Predictions of a model fitted to DFT for real and hypothetical materials

Compound & Theory & Remark & n(633 nm) \\
\hline
amorphous Y53La36Zr11 oxide & ML-r2SCAN with HSE06's shift & a learned potential made the glass; this method failed a lab check & 2.038 \\